Estimates for ideal, clean interfaces

V(110) on top of MoN(10$\bar{1}$0) was studied in ML-r²SCAN+rVV10 (remark: this method has passed no lab check, and failed one on pairs that react), where its work of separation equals 5.14 J/m2.
Within ML-r²SCAN+rVV10, MgAu(110) on Zr$_5$Si$_3$(10$\bar{1}$0) is found to have a work of separation of 2.84 J/m2.
ThRh$_3$(111) on PtGe$_2$(010) was studied in ML-r²SCAN+rVV10, where its work of separation equals 3.08 J/m2.
Te$_2$O$_5$(001) on Na$_3$Sb(0001) was studied in ML-r²SCAN+rVV10, where its work of separation equals 1.47 J/m2.
P6/mmm ZrB2(11-20) on Pnma CaTiO3(010) was studied in ML-r²SCAN+rVV10 (remark: this method failed a lab check: work of separation), where its work of separation equals 2.33 J/m2.
Within ML-r²SCAN+rVV10, NbSi$_2$(0001) on LuMg(110) is found to have a work of separation of 2.9 J/m2.
Within ML-r²SCAN+rVV10, I4/mmm La2BiO2(101) on Pm-3m VTc(110) is found to have a work of separation of 2.31 J/m2.
Within ML-r²SCAN+rVV10, TaN(11$\bar{2}$0) [P$\bar{6}$2m] on Ba$_2$PdF$_6$(100) (remark: this method failed a lab check: work of separation) is found to have a work of separation of 1.05 J/m2.
Os(10$\bar{1}$1) on Pd$_7$Se$_4$(010) was studied in ML-r²SCAN+rVV10, where its work of separation equals 3.49 J/m2.
Within ML-r²SCAN+rVV10, PtTe(0001) on BeP$_2$(110) (remark: this method failed a lab check: work of separation) is found to have a work of separation of 0.33 J/m2.
Within ML-r²SCAN+rVV10, Fe$_2$B(211) on TlBr(110) (remark: this method failed a lab check: work of separation) is found to have a work of separation of 0.78 J/m2.
Within ML-r²SCAN+rVV10, PrB$_6$(111) on MoN(11$\bar{2}$0) is found to have a work of separation of 2.77 J/m2.
Within ML-r²SCAN+rVV10, YPt$_3$(111) on CaGa$_4$O$_7$(110) (remark: this method failed a lab check: work of separation) is found to have a work of separation of 2.03 J/m2.
Within ML-r²SCAN+rVV10, MgNb$_2$O$_6$(100) on rhombohedral Ga$_2$O$_3$(0001) is found to have a work of separation of 1.83 J/m2.
Within ML-r²SCAN+rVV10, Ta(110) on La$_2$O$_2$S(01$\bar{1}$1) (remark: this method failed a lab check: work of separation) is found to have a work of separation of 1.69 J/m2.
MnGa(001) on CaO(100) was studied in ML-r²SCAN+rVV10 (remark: this method failed a lab check: work of separation), where its work of separation equals 1.05 J/m2.
Within ML-r²SCAN+rVV10, I4/mmm Pt2Si(112) on Fd-3m MgCu2(110) is found to have a work of separation of 3.32 J/m2.
MgAg(100) on ZnAs(100) was studied in ML-r²SCAN+rVV10 (remark: this method failed a lab check: work of separation), where its work of separation equals 1.33 J/m2.
ZrB$_2$(10$\bar{1}$1) on SnTe(110) was studied in ML-r²SCAN+rVV10 (remark: this method failed a lab check: work of separation), where its work of separation equals 1.51 J/m2.
Pb(001) on B-ended VB2(0001) (aluminium diboride structure) was studied in ML-r²SCAN+rVV10 (remark: this method has passed no lab check, and failed one on pairs that react), where its work of separation equals 1.55 J/m2.
Within ML-r²SCAN+rVV10, Co$_2$MnSn(111) on Ag(100) is found to have a work of separation of 2.66 J/m2.
Within ML-r²SCAN+rVV10, NbGa$_3$(001) on NdSF(001) (remark: this method failed a lab check: work of separation) is found to have a work of separation of 1.71 J/m2.
Within ML-r²SCAN+rVV10, ScSi(010) on Tc(10$\bar{1}$0) is found to have a work of separation of 3.43 J/m2.
fcc Co(111) on TiSe$_2$(0001) was studied in ML-r²SCAN+rVV10, where its work of separation equals 1.36 J/m2.
NiB(010) on Nb$_3$Sn(110) was studied in ML-r²SCAN+rVV10, where its work of separation equals 3.87 J/m2.
Within ML-r²SCAN+rVV10, ThGe(100) on HfW$_2$(100) is found to have a work of separation of 3.21 J/m2.
Os(0001) on Ru$_2$Si(100) was studied in ML-r²SCAN+rVV10, where its work of separation equals 5.29 J/m2.
Within ML-r²SCAN+rVV10, ZnPtF$_6$(01$\bar{1}$2) on Sr$_4$P$_2$O(101) is found to have a work of separation of 1.52 J/m2.
Within ML-r²SCAN+rVV10, P-3m1 PtSe2(0001) on P-3m1 SrMg2As2(0001) (remark: this method failed a lab check: work of separation) is found to have a work of separation of 0.53 J/m2.
Tm(10$\bar{1}$0) on TiW(100) [bcc (100)] was studied in ML-r²SCAN+rVV10, where its work of separation equals 3.02 J/m2.
Within ML-r²SCAN+rVV10, RhSi(100) on NbRh$_3$(110) is found to have a work of separation of 3.84 J/m2.
PrAlO$_3$(01$\bar{1}$2) on WO$_3$(001) was studied in ML-r²SCAN+rVV10, where its work of separation equals 1.84 J/m2.